At the ML-PBEsol level, Ta3GeB2 [P63/mmc] shows a bulk resistivity at room temperature of 23.7 μΩ-cm.
According to ML-PBEsol + spin-orbit coupling, Ba2Bi [I4/mmm] has a bulk resistivity at room temperature of 142 μΩ-cm.
According to ML-PBEsol + spin-orbit coupling, HfPt4 [P4/mcc] has a bulk resistivity at room temperature of 18.8 μΩ-cm.
According to ML-r2SCAN, Zr4Sc8TiFe2Co2 [P4mm] has a bulk resistivity at room temperature of 71 μΩ-cm.
According to ML-r2SCAN, intermetallic Lu2Cu2In [P4/mbm] has a bulk resistivity at room temperature of 31.0 μΩ-cm.
At the ML-r2SCAN level, intermetallic SrCd2 [Imma] shows a bulk resistivity at room temperature of 30.2 μΩ-cm.
According to ML-r2SCAN, intermetallic Er3Nb2Pd3 [Cmcm] has a bulk resistivity at room temperature of 80 μΩ-cm.
At the ML-PBEsol level, Ti20Ga9Ge6 [P63/mmc] shows a bulk resistivity at room temperature of 119 μΩ-cm.
At the ML-PBEsol + spin-orbit coupling level, Nb4As3Te2 [R3m] shows a bulk resistivity at room temperature of 95 μΩ-cm.
At the ML-r2SCAN level, Hf4GaSiC2 [P-6m2] shows a bulk resistivity at room temperature of 21.4 μΩ-cm.
At the ML-PBEsol level, Hf3ZnN [Cmcm] shows a bulk resistivity at room temperature of 44.2 μΩ-cm.
At the ML-r2SCAN level, the vanadium sulfide V3S2 [I4/mmm] shows a bulk resistivity at room temperature of 36.3 μΩ-cm.